Estimates, from a fitted model

For each compound: ML-estimated formation enthalpy [eV per atom]; ML-estimated highest phonon frequency [cm⁻¹]; ML-estimated Debye temperature Θ_D [K]
Fe3 Hg1 I8, -0.35 224 110
IF, -0.87 415 140
MoH2, 0.01 1419 560
Be3 P2, -0.49 677 750
Mo4 Nd2 O11, -2.59 773 440
SrCaGa4O8, -2.60 806 410
rhombohedral antimony monophosphide (SbP) (No. 160), -0.07 290 260
hexagonal Ni5 Sn1 (No. 191), -0.15 281 360